Approximate values: calculated results with some random noise added.

We report the approximate HSE06 charge-state transition level (+2/0) under the CBM for O on N's site next to Si on Ga's site in wurtzite GaN (P63mc) as about 0.2 eV.
Our approximate r²SCAN+rVV10 with HSE06 band edges estimate of the ΔE_c (WSe₂ relative to ZrNI) for a tungsten diselenide/zirconium nitride iodide van der Waals heterostructure is about 0.81 eV.
The approximate r²SCAN+rVV10 with HSE06 band edges value of the ΔE_v (WSTe relative to SnS) for a tin monosulfide/WSTe van der Waals heterostructure (remark: this method failed a lab check: barrier for holes) is 1.11 eV.
Within approximate r²SCAN, the free energy change per solute atom on segregation from the bulk to grain boundaries for Os in Ru at 400 K comes to 0.04 eV.
Result for the S_Si defect with 2 Ge and 2 Si in its coordination shell at site 3 in plane 4 of the Si₀.₅Ge₀.₅/a-Ti₀.₅₀(Si,Ge)0.50 junction (wide sample 3), approximate HSE06 + SOC level, electron injection barrier shift: about -0.29 eV.
In approximate HSE06, the binding energy (Va_{O}× + Va_{Si}× ⇌ (Va_{O}-Va_{Si})×, positive if bound) associated with the (Va_{Si}–Va_{O}) defect complex in quartz (SiO₂) (#154) is 4.95 eV.
Approximate r²SCAN predicts the migration barrier for 3D diffusion for vacancy-mediated Na diffusion on the Zn sublattice in ZnS (#216, zinc-blende, -3 charge state) (remark: The guest and the vacancy have formal charges of one sign, so they may repel, and be kept together only by the definition; In r2SCAN a form with the empty site further from the guest, or the host further rearranged, lies up to 0.3 eV below the lowest compact form; The r2SCAN search in 216 sites also met a path whose top is at only about 0.9 eV) to be about 1.5 eV.
In approximate r²SCAN, the charge-state transition level (-1/-3) referenced to the VBM associated with the (Si_{Hf}–La_{Hf}) defect complex in ZrHfO₄ (#7, alloy in an ordered configuration) (remark: La_Hf–Si_Hf(-1) can rearrange into a lower defect; some electrons of La_Hf–Si_Hf(-3) may be the host's own) is about 4.51 eV.
For reference, the approximate HSE06 metastable charge-state transition level (+5/+4) referenced to the VBM for the (C_{O}–Ba_{Hf}) defect complex in baddeleyite-type HfO₂ (remark: the host may rearrange around Ba_Hf–C_O(+4); Ba_Hf–C_O(+4) may not be converged) is about 0.14 eV.
We consider interstitial Cr diffusion in GeO₂ (#152, α-quartz, +3 charge state, unpaired electrons: 3), for which the approximate r²SCAN migration energy (E_m) parallel to [0 0 1] is 0.62 eV.
With the approximate r²SCAN functional, the upper bound to the energy barrier for 2D migration in the (0 0 1) plane for Sb migration by the interstitial mechanism in GeO2 (P42/mnm, rutile, charge +5) works out to 2.69 eV.
Estimated metastable charge-state transition level (+2/+1) referenced to the VBM for C on O's site next to interstitial F in monoclinic HfO2 (P21/c) (remark: C_O–F_i(+1) can rearrange into a lower defect; C_O–F_i can rearrange into a lower defect) (approximate HSE06): about 2.4 eV.
For a system consisting of Y on amorphous ZrO2 (remark: a learned potential made the glass), the approximate r²SCAN work of adhesion W_ad for rigid separation is 4.73 J m-2.
The short answer is that the approximate r²SCAN+rVV10 with HSE06 band edges ΔE_v (Bi₂Te₃ relative to BiOBr) for BiOBr on Bi2Te3 (remark: this method failed a lab check: barrier for holes) is 2.38 eV.
This section concerns the (Y_{Ca}–La_{Ca}) defect complex in α-CaF₂ (remark: the host may rearrange around La_Ca–Y_Ca(0)), whose charge-state transition level (+1/0) under the CBM in approximate HSE06 is about 1.55 eV.
We consider the point defect Na_{Mg} in rocksalt MgO, for which the approximate HSE06 charge-state transition level (0/-1) referenced to the VBM is 0.65 eV.
The approximate r²SCAN result for the band offset shift (Al₀.₂₅Ga₀.₇₅As − GaAs) of Cl_i at the Al₀.₂₅Ga₀.₇₅As/GaAs(001) heterointerface (2D concentration of 1.56×10¹⁴ atoms per cm²) is about 0.0 eV.
With exchange and correlation described by approximate HSE06, the segregation energy from bulk GaN for H as an interstitial at the interface of AlN on GaN(0001) (2.85×10¹⁴ per cm²) is -0.10 eV.
